# Estimates from a network trained on simulations (not first-principles results)

amorphous Se0.34Ge0.29S0.28Si0.09 by ML-r2SCAN+D3 (remark: a learned potential made the glass) => formation energy -0.3 eV/atom